Estimates for ideal, clean interfaces

Within ML-estimated r2SCAN+rVV10, spinel ZnCr₂O₄(100) covered by cubic ZrRu(110) (remark: this method failed a lab check: work of separation) is found to have a work of separation of 3.46 J/m².
tetragonal BaHI(001) covered by orthorhombic ZrPtGe(001) was studied in ML-estimated r2SCAN+rVV10 (remark: this method failed a lab check: work of separation), where its work of separation equals 0.51 J/m².
P6/mmm NbAu2(10-10) on Cmcm NbB(001) was studied in ML-estimated r2SCAN+rVV10, where its work of separation equals 5.18 J/m².
Within ML-estimated r2SCAN+rVV10, Pm-3m LaCd(110) on P-6m2 WC(10-10) is found to have a work of separation of 3.18 J/m².